Neither calculated nor measured, every value below is a machine-learned model's estimate of what the named method would find. Some random noise has been added.

The defect-pair binding energy (all species neutral, positive for attraction) obtained with ML-HSE06 for Sn occupying one Ge site directly beside a single Zr interstitial in Ge (Fd-3m) is 0.38 eV.
The relaxed separation energy per unit area for B-ended aluminium diboride-type TaB2(0001) covered first with C impurities at 1.1e15 cm⁻² and then with Pb(111) (remark: not checked against measurements), according to ML-r2SCAN, is 0.1 J/m2.
In this work, the binding energy (separated minus paired, all defects neutral) for germanium with an interstitial Pd atom sitting right next to the Zr interstitial at the ML-HSE06 level is about 1.3 eV.
Checked the ML-HSE06 pair dissociation energy (energy needed to split the neutral pair into isolated neutral defects) for the nearest-neighbour configuration of Na on a host lattice site and the S_i defect in Si and got 3.42 eV.
The ML-HSE06 prediction for the pairing energy (isolated neutral defects minus neutral pair, positive if bound) of the S_i defect as a nearest neighbour of the Br_Te substitutional defect in zinc-blende CdTe is 1.25 eV.
The value we adopt for the ML-r2SCAN interfacial work of separation of the interface between Ag(001) and paratellurite-type TeO2(101) containing C at an areal density of 9.3 nm^-2 (remark: not checked against measurements) is 0.45 J/m2.
If you need the relaxed work of separation (cost per unit area of detaching the film, with the impurity on the more favourable face) for Ta(110) on tetragonal zirconia-type HfO2(001) with 5.2e14 P atoms per square centimetre trapped beneath the film (remark: this method failed a lab check: a work of adhesion's change between two substrates), ML-r2SCAN+rVV10 gives 1.3 J/m2.
Modelling Ru at an interstitial site as a nearest neighbour of a single H atom replacing N in wurtzite GaN with ML-HSE06, one finds that the defect-pair binding energy (all species neutral, positive for attraction) is about 3.98 eV.
